{"formula": "niobium carbide (100)/single-layer platinum disulfide contact", "xc": "ML-r2SCAN+rVV10 with HSE06 band edges", "remark": "this method failed a lab check", "electron barrier [eV]": 0.70}
{"formula": "zirconium nitride (100)/single-layer α-In2Se3 (tetrahedral indium down) contact", "xc": "ML-r2SCAN+rVV10 with HSE06 band edges", "remark": "this method failed a lab check", "electron barrier [eV]": -0.02}
{"formula": "monolayer MoS2 on Ti(11-20)", "xc": "ML-r2SCAN+rVV10 with HSE06 band edges", "remark": "this method failed a lab check", "electron barrier [eV]": 1.14}
{"formula": "cobalt disilicide (111)/single-layer zirconium triselenide contact", "xc": "ML-r2SCAN+rVV10 with HSE06 band edges", "remark": "this method failed a lab check", "electron barrier [eV]": 0.33}
{"formula": "iridium(111)/single-layer gallium telluride contact", "xc": "ML-r2SCAN+rVV10 with HSE06 band edges", "remark": "this method failed a lab check", "electron barrier [eV]": 0.82}
{"formula": "silver(110)/single-layer α-In2Se3 (tetrahedral indium down) contact", "xc": "ML-r2SCAN+rVV10 with HSE06 band edges", "remark": "this method failed a lab check", "electron barrier [eV]": 0.11}
{"formula": "tin(100)/single-layer bismuth oxychloride contact", "xc": "ML-r2SCAN+rVV10 with HSE06 band edges", "remark": "this method failed a lab check", "electron barrier [eV]": -0.23}
{"formula": "titanium(0001)/single-layer molybdenum ditelluride contact", "xc": "ML-r2SCAN+rVV10 with HSE06 band edges", "remark": "this method failed a lab check", "electron barrier [eV]": 0.62}
{"formula": "gold(110)/single-layer zirconium trisulfide contact", "xc": "ML-r2SCAN+rVV10 with HSE06 band edges", "remark": "this method failed a lab check", "electron barrier [eV]": 0.11}
{"formula": "ruthenium(10-10)/single-layer antimony telluride contact", "xc": "ML-r2SCAN+rVV10 with HSE06 band edges", "remark": "this method failed a lab check", "electron barrier [eV]": -0.13}
{"formula": "scandium(10-10)/single-layer bismuth oxyiodide contact", "xc": "ML-r2SCAN+rVV10 with HSE06 band edges", "remark": "this method failed a lab check", "electron barrier [eV]": -0.72}
{"formula": "monolayer MoSi2N4 on Bi(01-12)", "xc": "ML-r2SCAN+rVV10 with HSE06 band edges", "remark": "this method failed a lab check", "electron barrier [eV]": 0.38}
{"formula": "titanium nitride (100)/single-layer platinum diselenide contact", "xc": "ML-r2SCAN+rVV10 with HSE06 band edges", "remark": "this method failed a lab check", "electron barrier [eV]": 0.49}
{"formula": "Pt3Sn(111)/single-layer tin disulfide contact", "xc": "ML-r2SCAN+rVV10 with HSE06 band edges", "remark": "this method failed a lab check", "electron barrier [eV]": 0.20}
{"formula": "zirconium ditelluride/single-layer gallium selenide contact", "xc": "ML-r2SCAN+rVV10 with HSE06 band edges", "remark": "this method failed a lab check", "electron barrier [eV]": 1.62}
{"formula": "monolayer MoTe2 on Pb(100)", "xc": "ML-r2SCAN+rVV10 with HSE06 band edges", "remark": "this method failed a lab check", "electron barrier [eV]": 0.47}
{"formula": "monolayer ZrSe2 on Sb(01-12)", "xc": "ML-r2SCAN+rVV10 with HSE06 band edges", "remark": "this method failed a lab check", "electron barrier [eV]": 0.23}
{"formula": "gold(110)/single-layer tin monoxide contact", "xc": "ML-r2SCAN+rVV10 with HSE06 band edges", "remark": "this method failed a lab check", "electron barrier [eV]": 1.60}
{"formula": "hafnium nitride (100)/single-layer hafnium diselenide contact", "xc": "ML-r2SCAN+rVV10 with HSE06 band edges", "remark": "this method failed a lab check", "electron barrier [eV]": 0.13}
{"formula": "monolayer α-In2Se3 (octahedral In down) on Mo(110)", "xc": "ML-r2SCAN+rVV10 with HSE06 band edges", "remark": "this method failed a lab check", "electron barrier [eV]": 0.19}
{"formula": "iron(100)/single-layer h-BN contact", "xc": "ML-r2SCAN+rVV10 with HSE06 band edges", "remark": "this method failed a lab check", "electron barrier [eV]": 1.81}
{"formula": "lead(110)/single-layer bismuth oxychloride contact", "xc": "ML-r2SCAN+rVV10 with HSE06 band edges", "remark": "this method failed a lab check", "electron barrier [eV]": -0.34}
{"formula": "PdBi2/single-layer zirconium diselenide contact", "xc": "ML-r2SCAN+rVV10 with HSE06 band edges", "remark": "this method failed a lab check", "electron barrier [eV]": 0.22}
{"formula": "aluminum(111)/single-layer MoSi2N4 contact", "xc": "ML-r2SCAN+rVV10 with HSE06 band edges", "remark": "this method failed a lab check", "electron barrier [eV]": 0.24}